Formula  Symmetry  System  Method  Remark  (0/+) CTL above the VBM [eV]
Se6H4CsNO3  P21/c, #14  H monovacancy  ML-r2SCAN+rVV10 with HSE06 band edges  further charges may be stable  0.72